# Output of a DFT surrogate for materials that may not exist (not first-principles results)

At the ML-r2SCAN level, Ge3C6O (Cmmm) shows a predicted band gap of 0.00 eV.

According to ML-r2SCAN+rVV10, amorphous Zn47W32La21 oxide (remark: a learned potential made the glass) has a density of 6.28 g/cm³.